YVS3 [C2/c]
functional: ML-r²SCAN+U
energy separation to the next valence band of the same spin: 0.013 eV

Ni6SnTe6O23 [P21/c]
functional: ML-r²SCAN+U
highest LO frequency of the IR-active modes: 789 1/cm

Ca11LaHg10As9Se9 [Cm, No. 8]
functional: ML-r²SCAN+rVV10
calculated density: 6.43 g/cc

W14O41(O2) [P-1, No. 2]
functional: ML-hybrid DFT (HSE06)
estimated E_g^dir: 1.52 eV

NiMnV4O12 [P-1, No. 2]
functional: ML-hybrid DFT (HSE06)
refractive index n: 2.11

SrCoSi4O10 [P4/ncc]
functional: ML-r²SCAN+U shifted to the HSE06 gap
direct-transition absorption onset at α = 1 × 10⁴ cm⁻¹: 5.57 eV

LiZnF3 [Cmcm, No. 63], evaluated at temperature T = 300 K
functional: ML-DFT (r2SCAN)
median phonon group velocity (heat-carrying modes): 2.84 km s⁻¹

CaMgC4N12 [C2/c], at 300 K
functional: ML-DFT (r2SCAN)
κ-weighted median phonon relaxation time: 2.90 ps